Rough figures, taken from calculations and perturbed at random.

The entry for a Sc monovacancy next to an interstitial H atom in cubic scandium oxide (remark: the host may rearrange around v_Sc–H_i(+1)) records the approximate PBE0 charge-state transition level (0/+1) referenced to the VBM as 2.0 eV.
Density functional theory with approximate DFT-HSE06 puts the energy of segregation to the interface from within Si₀.₅Ge₀.₅ for Mg incorporated on Ge or Si sites at the boundary between the Si₀.₅Ge₀.₅ layer and the underlying Si(001) (sheet concentration of 1.69×10¹⁴ atoms/cm²) (remark: the alloy is an ordered stand-in) at 0.00 eV.
The entry for MoTeS on HgI2 (remark: this method failed a lab check: barrier for holes) records the approximate r2SCAN+rVV10 with HSE06 band edges valence band offset of the bottom layer with respect to the top layer as about 0.20 eV.
The approximate DFT-r2SCAN result for the GB segregation free energy of As in Mo at 700 K is -1.26 eV.
Approximate r2SCAN+rVV10 with HSE06 band edges | LaOCl on ZrSe3 (remark: this method failed a lab check: barrier for holes) | valence band offset of the bottom layer with respect to the top layer | 2.2 eV
For the conduction band offset of the second layer with respect to the first layer of a CdSe₀.₅S₀.₅/CdTe₀.₃₁₂₅Se₀.₆₈₇₅ heterostructure, pseudomorphic on GaSb(001), approximate HSE06 with spin–orbit coupling yields about 0.3 eV.
Note that the approximate r2SCAN+rVV10 with HSE06 band edges valence band offset of the bottom layer with respect to the top layer for the W₀.₇₅Mo₀.₂₅S₂/HfSSe vdW heterojunction (remark: this method failed a lab check: barrier for holes) is about -0.2 eV.
Approximate DFT-HSE06 charge-state transition level (−2/−1) referenced to the VBM for Mg on Al's site next to Zn on Al's site in wurtzite AlN (P63mc): about 1.39 eV.
The entry for substitutional Li on the Zn site next to an interstitial H atom in zinc-blende ZnSe (F-43m, cubic) records the approximate DFT-HSE06 metastable charge-state transition level (−2/−1) under the CBM as 1.39 eV.
In the approximate r2SCAN (VASP, relaxed) description of the S dopant on the Si site coordinated to 7 Ti and 2 Ge in an amorphous Ti₀.₅₀(Si,Ge)0.50 contact layer on Si₀.₅Ge₀.₅ (site 18 of wide sample 4), the impurity segregation energy from the bulk is about -2.55 eV.
For interstitial Hf (Hfᵢ) diffusion in rock-salt magnesium oxide (+2 charge state, unpaired electrons: 2) (remark: If the spin changes on the way, to 0 unpaired electrons, the barrier in r2SCAN could be as low as 0.82 eV; If the spin changes on the way, to 0 unpaired electrons, the barrier in HSE06 could be as low as 0.78 eV), the three-dimensional migration energy expected from approximate DFT-r2SCAN is 1.43 eV.
Here the conduction band offset of the top layer with respect to the bottom layer for the GeI₂/HfNBr vdW heterojunction is given by approximate r2SCAN+rVV10 with HSE06 band edges as -0.1 eV.
This section concerns Cl on S's site next to Se on S's site in 2H-MoS2 (P63/mmc), whose binding energy of the complex for Cl_S⁺¹ + Se_S⁰ ⇌ (Cl_S-Se_S)⁺¹ (positive means attraction) in approximate DFT-HSE06 is 0.59 eV.
Within approximate DFT-HSE06, the charge-state transition level (+1/+2) under the CBM for N on O's site next to Sc on Zr's site in monoclinic ZrO2 (P21/c) comes to about 3.35 eV.
System: interfacial F_i in GaAs/Ge(001) (sheet concentration of 1.55×10¹⁴ atoms/cm²); functional: approximate DFT-HSE06; energy of segregation to the interface from within GaAs: about -0.29 eV.
